Surrogate-model predictions

estimated DFT-HSE06 predicts that Re on In's site next to interstitial O in InGaZnO4 (space group P2/m) (an ordered alloy) has a binding energy (positive if they attract) (Fermi level at the valence band's top) of -0.42 eV.
surrogate DFT-HSE06 predicts that In on La's site next to a vacancy of O in rhombohedral LaAlO3 (space group R-3c) has a binding energy (positive if they attract) (between neutral defects) of 0.51 eV.
surrogate DFT-HSE06 predicts that a complex of an interstitial carbon atom and a strontium dopant on a zirconium site in monoclinic ZrO$_2$ has a binding energy (positive if they attract) (between neutral defects) of 4.51 eV.
estimated DFT-HSE06 gives a complex of an interstitial potassium atom and a boron dopant on a carbon site in 3C-SiC (space group F-43m) a binding energy (positive if they attract) (B_C(0) + K_i(+1) → B_C–K_i(+1)) of 0.5 eV.
surrogate DFT-HSE06 predicts that a complex of an indium dopant on a zinc site and an iron dopant on a zinc site in wurtzite ZnO (space group P6$_3$mc) has a binding energy (positive if they attract) (Fe_Zn(+1) + In_Zn(+1) → Fe_Zn–In_Zn(+2)) of -0.4 eV.
ML-predicted DFT-HSE06 predicts that a complex of an antimony dopant on an indium site and an iodine dopant on an oxygen site in c-In$_2$O$_3$ has a binding energy (positive if they attract) (I_O(+3) + Sb_In(+2) → I_O–Sb_In(+5)) of -1.79 eV.
surrogate DFT-HSE06 gives a complex of a tantalum dopant on a gallium site and a silicon dopant on a phosphorus site in zinc-blende GaP (space group F-43m) a binding energy (positive if they attract) (Si_P(-1) + Ta_Ga(+1) → Si_P–Ta_Ga(0)) of 0.6 eV.
ML-DFT-HSE06 gives Ge on W's site next to Re on W's site in 2H-WS2 (space group P63/mmc) a binding energy (positive if they attract) (Ge_W(-2) + Re_W(+1) → Ge_W–Re_W(-1)) of 0.94 eV.
ML-DFT-HSE06 gives a complex of a cadmium vacancy and a titanium dopant on a cadmium site in zinc-blende CdTe (space group F-43m) a binding energy (positive if they attract) (Ti_Cd(+1) + v_Cd(-2) → Ti_Cd–v_Cd(-1)) of 0.66 eV.
ML-predicted DFT-HSE06 gives a complex of a silicon self-interstitial and an interstitial manganese atom in diamond cubic Si a binding energy (positive if they attract) (between neutral defects) of 2.36 eV.
surrogate DFT-HSE06 gives a complex of an interstitial lithium atom and an aluminum dopant on a silicon site in quartz (SiO$_2$) (space group P3$_2$21) a binding energy (positive if they attract) (between neutral defects) of 7.39 eV.
estimated DFT-HSE06 predicts that a complex of a substitutional tellurium atom and a substitutional arsenic atom in Ge-I has a binding energy (positive if they attract) (As_Ge(+1) + Te_Ge(+2) + 2 e⁻ → As_Ge–Te_Ge(+1)) of 0.29 eV.
estimated DFT-HSE06 predicts that Cd on Hf's site next to a vacancy of O in monoclinic HfO2 (space group P21/c) has a binding energy (positive if they attract) (Fermi level at mid-gap) of 1.9 eV.
surrogate DFT-HSE06 predicts that a complex of a zinc dopant on a lanthanum site and a carbon dopant on an oxygen site in hexagonal La$_2$O$_3$ (space group P-3m1) has a binding energy (positive if they attract) (C_O(0) + Zn_La(-1) → C_O–Zn_La(-1)) of 1.21 eV.
ML-DFT-HSE06 gives a complex of a beryllium dopant on a titanium site and a barium dopant on a titanium site in anatase TiO$_2$ a binding energy (positive if they attract) (between neutral defects) of 1.04 eV.
ML-predicted DFT-HSE06 gives interstitial F next to interstitial N in CaF2 (space group Fm-3m) a binding energy (positive if they attract) (F_i(-1) + N_i(-1) → F_i–N_i(-2)) of -0.33 eV.
ML-predicted DFT-HSE06 predicts that Mg on C's site next to W on C's site in C (space group Fd-3m) has a binding energy (positive if they attract) (between neutral defects) of 7.05 eV.
surrogate DFT-HSE06 gives a complex of an oxygen vacancy and a copper dopant on a gallium site in monoclinic Ga$_2$O$_3$ a binding energy (positive if they attract) (Cu_Ga(0) + v_O(+2) → Cu_Ga–v_O(+2)) of 0.88 eV.
ML-DFT-HSE06 gives a complex of a rhenium dopant on a copper site and a chlorine dopant on an oxygen site in cuprite (Cu$_2$O) a binding energy (positive if they attract) (Cl_O(0) + Re_Cu(+1) → Cl_O–Re_Cu(+1)) of 1.14 eV.
ML-estimated DFT-HSE06 predicts that a complex of an interstitial chlorine atom and a silicon dopant on a nitrogen site in hexagonal GaN has a binding energy (positive if they attract) (Si_N(+1) + Cl_i(+1) → Si_N–Cl_i(+2)) of 0.92 eV.
estimated DFT-HSE06 predicts that a complex of a nitrogen vacancy and a lutetium dopant on a boron site in BN (space group F-43m) has a binding energy (positive if they attract) (Fermi level at the valence band's top) of 2.94 eV.
ML-predicted DFT-HSE06 predicts that a complex of an interstitial chromium atom and a fluorine dopant on an oxygen site in bromellite (BeO) has a binding energy (positive if they attract) (between neutral defects) of 2.22 eV.
ML-predicted DFT-HSE06 predicts that a complex of an interstitial beryllium atom and an oxygen vacancy in rutile SnO$_2$ (space group P4$_2$/mnm) has a binding energy (positive if they attract) (v_O(0) + Be_i(+2) → v_O–Be_i(+2)) of 0.55 eV.
ML-estimated DFT-HSE06 gives a complex of a potassium dopant on a germanium site and a carbon dopant on a silicon site in zinc-blende Si$_{0.5}$Ge$_{0.5}$ (alloy in an ordered configuration) a binding energy (positive if they attract) (Fermi level at mid-gap) of 1.41 eV.
surrogate DFT-HSE06 predicts that a complex of a zinc dopant on an yttrium site and a tellurium dopant on an oxygen site in C-type Y$_2$O$_3$ has a binding energy (positive if they attract) (Te_O(+2) + Zn_Y(-1) → Te_O–Zn_Y(+1)) of 2.55 eV.
ML-estimated DFT-HSE06 gives a complex of a carbon dopant on an aluminum site and a boron dopant on an aluminum site in wurtzite AlN (space group P6$_3$mc) a binding energy (positive if they attract) (B_Al(0) + C_Al(0) → B_Al–C_Al(0)) of 0.78 eV.
estimated DFT-HSE06 gives a complex of an iron dopant on an aluminum site and a chlorine dopant on an oxygen site in theta-Al$_2$O$_3$ a binding energy (positive if they attract) (between neutral defects) of 3.77 eV.
estimated DFT-HSE06 gives a complex of a tellurium dopant on an oxygen site and a chlorine dopant on an oxygen site in ZrSiO$_4$ (space group I4$_1$/amd) a binding energy (positive if they attract) (Cl_O(-1) + Te_O(0) → Cl_O–Te_O(-1)) of 0.77 eV.
ML-DFT-HSE06 predicts that a complex of a chlorine dopant on a tellurium site and a boron dopant on a zinc site in cubic ZnTe has a binding energy (positive if they attract) (B_Zn(+1) + Cl_Te(-1) → B_Zn–Cl_Te(0)) of 0.87 eV.
ML-DFT-HSE06 gives a complex of an oxygen vacancy and an yttrium dopant on a cerium site in ceria (CeO$_2$) (space group Fm-3m) a binding energy (positive if they attract) (Y_Ce(-1) + v_O(+1) → Y_Ce–v_O(0)) of 0.5 eV.
ML-DFT-HSE06 predicts that a complex of a phosphorus dopant on an oxygen site and a niobium dopant on a tin site in romarchite (SnO) has a binding energy (positive if they attract) (Fermi level at the conduction band's bottom) of 0.51 eV.
estimated DFT-HSE06 predicts that a complex of an interstitial chromium atom and a manganese dopant on a magnesium site in MgO (space group Fm-3m) has a binding energy (positive if they attract) (Mn_Mg(0) + Cr_i(+1) → Mn_Mg–Cr_i(+1)) of 0.74 eV.